{"formula": "MnH6C2OSGd2", "sg": "P-1", "xc": "ML-r2SCAN+rVV10 shifted to the HSE06 gap", "direct absorption onset at α = 10 μm⁻¹ [eV]": 3.93}
{"formula": "GeNa3O7TiY", "sg": "R3m", "xc": "ML-r2SCAN shifted to the HSE06 gap", "direct absorption onset at α = 10 μm⁻¹ [eV]": 5.35}
{"formula": "C14H14FeN10", "sg": "P-1", "xc": "ML-r2SCAN+rVV10 shifted to the HSE06 gap", "direct absorption onset at α = 10 μm⁻¹ [eV]": 3.94}
{"formula": "BMgO3Rb", "sg": "P21/c", "xc": "ML-r2SCAN shifted to the HSE06 gap", "direct absorption onset at α = 10 μm⁻¹ [eV]": 7.84}
{"formula": "Mg3CaTi2O8", "sg": "P-3m1", "xc": "ML-r2SCAN shifted to the HSE06 gap", "direct absorption onset at α = 10 μm⁻¹ [eV]": 6.26}
{"formula": "Cs2HgI4Pb", "sg": "C2/m", "xc": "ML-r2SCAN+rVV10 shifted to the HSE06 gap", "direct absorption onset at α = 10 μm⁻¹ [eV]": 3.45}
{"formula": "C2H3N3O5SeZn2", "sg": "Pnma", "xc": "ML-r2SCAN+rVV10 shifted to the HSE06 gap", "direct absorption onset at α = 10 μm⁻¹ [eV]": 6.36}
{"formula": "PaPdTe3Y", "sg": "Cmcm", "xc": "ML-r2SCAN+rVV10 shifted to the HSE06 gap", "direct absorption onset at α = 10 μm⁻¹ [eV]": 1.18}
{"formula": "Ba2O11P6", "sg": "P1", "xc": "ML-r2SCAN shifted to the HSE06 gap", "direct absorption onset at α = 10 μm⁻¹ [eV]": 4.96}
{"formula": "CdCsF6Ir", "sg": "C2", "xc": "ML-r2SCAN shifted to the HSE06 gap", "direct absorption onset at α = 10 μm⁻¹ [eV]": 6.51}
{"formula": "Ba3O5Ti", "sg": "R3c", "xc": "ML-r2SCAN shifted to the HSE06 gap", "direct absorption onset at α = 10 μm⁻¹ [eV]": 5.48}
{"formula": "barium hexafluoropalladate(IV) (BaPdF6)", "sg": "R-3", "xc": "ML-r2SCAN+U shifted to the HSE06 gap", "direct absorption onset at α = 10 μm⁻¹ [eV]": 5.32}
{"formula": "AtBrF2Sr2", "sg": "P4mm", "xc": "ML-r2SCAN+rVV10 shifted to the HSE06 gap", "direct absorption onset at α = 10 μm⁻¹ [eV]": 5.71}
{"formula": "H8Nd12O14Sr2", "sg": "P-1", "xc": "ML-r2SCAN+rVV10 shifted to the HSE06 gap", "direct absorption onset at α = 10 μm⁻¹ [eV]": 2.50}
{"formula": "F5KTh", "sg": "P-6", "xc": "ML-r2SCAN shifted to the HSE06 gap", "direct absorption onset at α = 10 μm⁻¹ [eV]": 9.57}
{"formula": "NaO6PuTi", "sg": "P-31c", "xc": "ML-r2SCAN shifted to the HSE06 gap", "direct absorption onset at α = 10 μm⁻¹ [eV]": 3.42}